formula	theory	unrelaxed work of separation [J/m²]
single-layer ZrSe$_{2}$ contacted by PtTe$_{2}$	ML-r2SCAN+rVV10	0.28